Machine-learning estimates, not calculations

Q: What does surrogate r2SCAN+rVV10 give for Mg₂Ge(111) [Fm3̄m] deposited on PbI₂(0001) [P6₃mc]?
A: The work of separation is 0.33 J/m².